At the ML-r2SCAN+rVV10 level, BiInSeCl4 in I-4 shows a longitudinal sound velocity v_L of 2.40 km/s.

At the ML-r2SCAN+rVV10 level, AgAuSe4 in P21/m shows a longitudinal sound velocity v_L of 2.87 km/s.